Machine-learning estimates, not calculations

At the ML-predicted r²SCAN+rVV10 level, Sn(100) on N-ended Ta2N(0001) (ε-Fe2N structure) (remark: this method has passed no lab check, and failed one on pairs that react) shows a work of separation of 1 J/m².

According to ML-predicted r²SCAN+rVV10, a tetragonal titanium trialuminide (001)/hexagonal magnesium telluride (112̄0) stack (remark: this method failed a lab check: work of separation) has a work of separation of 1.2 J/m².

According to ML-predicted r²SCAN+rVV10, R-3c Zr3O(0001) on Fm-3m Cs2GeF6(111) (remark: this method failed a lab check: work of separation) has a work of separation of 0.6 J/m².

According to ML-predicted r²SCAN+rVV10, a cubic TiIr₃(110)/rhombohedral KPrO₂(101̄4) stack (remark: this method failed a lab check: work of separation) has a work of separation of 1.4 J/m².

According to ML-predicted r²SCAN+rVV10, a tetragonal MnIr(112)/monoclinic Ta₆S(101̄) stack has a work of separation of 4.2 J/m².

At the ML-predicted r²SCAN+rVV10 level, a cubic rubidium sulfide (110)/orthorhombic scandium(III) sulfide (001) stack shows a work of separation of 0.8 J/m².

At the ML-predicted r²SCAN+rVV10 level, a hexagonal chromium aluminum carbide (0001)/hexagonal YGa₂(112̄0) stack shows a work of separation of 3.8 J/m².

At the ML-predicted r²SCAN+rVV10 level, a cubic PaAs(100)/tetragonal zirconia(100) stack (remark: this method failed a lab check: work of separation) shows a work of separation of 1.3 J/m².

According to ML-predicted r²SCAN+rVV10, P4/mmm PdHg(101) on Pnma Sr2Sn(001) (remark: this method failed a lab check: work of separation) has a work of separation of 1.4 J/m².

According to ML-predicted r²SCAN+rVV10, an orthorhombic copper antimony disulfide (100)/cubic lithium chloride (100) stack has a work of separation of 0.3 J/m².

According to ML-predicted r²SCAN+rVV10, a hexagonal titanium diboride (101̄2)/cubic LiZn(110) stack has a work of separation of 2.7 J/m².

According to ML-predicted r²SCAN+rVV10, P-31c Ti3O(10-10) on P-31c Ti6O(10-10) has a work of separation of 4.9 J/m².

According to ML-predicted r²SCAN+rVV10, a hexagonal nickel arsenide (101̄1)/tetragonal platinum manganese (101) stack has a work of separation of 2.7 J/m².

At the ML-predicted r²SCAN+rVV10 level, an orthorhombic Y₃Ge₄(001)/rhombohedral Ca₂PI(0001) stack (remark: this method failed a lab check: work of separation) shows a work of separation of 0.4 J/m².

At the ML-predicted r²SCAN+rVV10 level, Pnma NdScO3(100) on Pnma CaTiO3(001) shows a work of separation of 2.8 J/m².

According to ML-predicted r²SCAN+rVV10, Fm-3m Rh(111) on Pm-3m SrHg(100) has a work of separation of 2.8 J/m².

According to ML-predicted r²SCAN+rVV10, F-43m ZnS(111)B on R-3m Bi2Te3(0001) has a work of separation of 0.3 J/m².

At the ML-predicted r²SCAN+rVV10 level, a cubic calcium(111)/cubic NdCd(100) stack shows a work of separation of 1.5 J/m².

According to ML-predicted r²SCAN+rVV10, an orthorhombic ruthenium diboride (001)/tetragonal tin dioxide (101) stack (remark: this method failed a lab check: work of separation) has a work of separation of 2.3 J/m².

At the ML-predicted r²SCAN+rVV10 level, a hexagonal Zr₅Ge₃(0001)/rhombohedral PtTe(0001) stack shows a work of separation of 2 J/m².

According to ML-predicted r²SCAN+rVV10, a tetragonal InGaP₂(100) [zincblende (110)]/tetragonal praseodymium oxyiodide (001) stack has a work of separation of 0.2 J/m².

According to ML-predicted r²SCAN+rVV10, a cubic lanthanum tristannide (111)/cubic ceria(111) stack (remark: this method failed a lab check: work of separation) has a work of separation of 1.2 J/m².

According to ML-predicted r²SCAN+rVV10, a trigonal SrMg₂N₂(0001)/orthorhombic BeO₂H₂(001) stack has a work of separation of 0.6 J/m².

At the ML-predicted r²SCAN+rVV10 level, Pnma Bi2S3(100) on I-42d MgGeP2(110) shows a work of separation of 0.6 J/m².

According to ML-predicted r²SCAN+rVV10, a trigonal ditantalum nitride (112̄1̄)/orthorhombic silicon disulfide (100) stack (remark: this method failed a lab check: work of separation) has a work of separation of 0.9 J/m².

According to ML-predicted r²SCAN+rVV10, an orthorhombic BiGaO₃(001)/orthorhombic bismuth vanadate (010) stack has a work of separation of 1.1 J/m².

At the ML-predicted r²SCAN+rVV10 level, a tetragonal Ti₅Si₄(101)/cubic lanthanum tristannide (100) stack shows a work of separation of 2.4 J/m².

According to ML-predicted r²SCAN+rVV10, Pm-3m Ba3SnO(111) on Pm-3m LaCd(100) has a work of separation of 1.5 J/m².

According to ML-predicted r²SCAN+rVV10, Fm-3m Li2Se(110) on Fm-3m Cs2PtCl6(110) has a work of separation of 0.2 J/m².

According to ML-predicted r²SCAN+rVV10, a cubic HfMo₂(111)/cubic potassium chloride (100) stack (remark: this method failed a lab check: work of separation) has a work of separation of 0.7 J/m².

According to ML-predicted r²SCAN+rVV10, a cubic TbHg(100)/orthorhombic nickel monoboride (010) stack has a work of separation of 3.2 J/m².

According to ML-predicted r²SCAN+rVV10, a cubic lanthanum tristannide (100)/tetragonal indium(101) stack has a work of separation of 1.3 J/m².